InY8Ni7O24 [P-1]
functional: ML-r2SCAN+U
magnetisation: 0.166 T

MnPd3 [P63/mmc]
functional: ML-DFT-r2SCAN
magnetisation: 0.818 T